Surrogate-model predictions

## orthorhombic AuSn4 (110)/rhombohedral TlErS2 (0001) stack
ML-r²SCAN+rVV10 results
remark: this method failed a lab check: work of separation
work of separation: 0.4 J/m²

## tetragonal InGaP2 (100) [zincblende (110)]/orthorhombic BaCu2Se2 (100) stack
ML-r²SCAN+rVV10 results
work of separation: 1 J/m²

## tetragonal MnPt (110)/tetragonal NbAs (001) stack
ML-r²SCAN+rVV10 results
work of separation: 4 J/m²

## orthorhombic SrHfO3 (001)/tetragonal SnO2 (100) stack
ML-r²SCAN+rVV10 results
work of separation: 2.4 J/m²

## trigonal Sc2C (01-11)/orthorhombic NiSi (011) stack
ML-r²SCAN+rVV10 results
work of separation: 3 J/m²

## tetragonal NbGa3 (101)/trigonal GeO2 (10-11) stack
ML-r²SCAN+rVV10 results
remark: this method failed a lab check: work of separation
work of separation: 2.1 J/m²

## tetragonal In (001)/tetragonal TlInSe2 (110) stack
ML-r²SCAN+rVV10 results
remark: this method failed a lab check: work of separation
work of separation: 0.7 J/m²

## P63/mmc NiSb(10-10) on Pnma Ca2Sn(001)
ML-r²SCAN+rVV10 results
remark: this method failed a lab check: work of separation
work of separation: 1.5 J/m²